Rough figures, taken from calculations and perturbed at random

Compound	Space group	Case	Functional	Remark	Result
4H-SiC	-	nearest-neighbor Sc(Si)–F(C) pair	approximate DFT-HSE06	-	E_bind for F(C)^{2+} + Sc(Si)^{-} -> (F(C)-Sc(Si))^{+} (energy cost of separating the pair) 2.59 eV
monoclinic HfO2	P21/c	Zr on Hf's site	approximate DFT-HSE06	-	(0/−) level relative to the valence band maximum 5.28 eV
wurtzite GaN	P63mc	F on N's site next to Li on Ga's site	approximate DFT-HSE06	-	(+/0) level's depth below the conduction band minimum 2.98 eV
θ-Al2O3	C2/m	nearest-neighbor V(Al)–Ga(Al) pair	approximate DFT-HSE06	Ga_Al–v_Al(-3) may not be converged; v_Al(-3) may not be converged	E_bind for Ga(Al)^{0} + V(Al)^{3-} -> (Ga(Al)-V(Al))^{3-} (energy cost of separating the pair) -0.19 eV
monoclinic ZrO2	P21/c	Hf on Zr's site next to interstitial H	approximate DFT-HSE06	-	E_bind for Hf(Zr)^{0} + H(i)^{+} -> (Hf(Zr)-H(i))^{+} (energy cost of separating the pair) -0.05 eV
MgO	-	nearest-neighbor Na(Mg)–Na(Mg) pair	approximate DFT-HSE06	-	E_bind for neutral defects (energy cost of separating the pair) 0.58 eV
β-Si3N4	-	nearest-neighbor O(N)–Mg(Si) pair	approximate DFT-HSE06	-	E_bind for Mg(Si)^{2-} + O(N)^{+} -> (Mg(Si)-O(N))^{-} (energy cost of separating the pair) 2.13 eV
wurtzite AlN	P63mc	Ca on Al's site next to Mg on Al's site	approximate DFT-HSE06	-	E_bind for Ca(Al)^{+} + Mg(Al)^{0} -> (Ca(Al)-Mg(Al))^{+} (energy cost of separating the pair) 0.68 eV
HfZrO4	Pc	nearest-neighbor Ti(Hf)–C(O) pair, ordered mixed crystal	approximate DFT-HSE06	the host may rearrange around C_O–Ti_Hf(+6); C_O–Ti_Hf(+6) may not be converged; the host may rearrange around C_O–Ti_Hf(+4)	(6+/4+) level relative to the valence band maximum 2.23 eV
Si	-	nearest-neighbor C(i)–P(Si) pair	approximate DFT-HSE06	-	(+/0) level relative to the valence band maximum 0.25 eV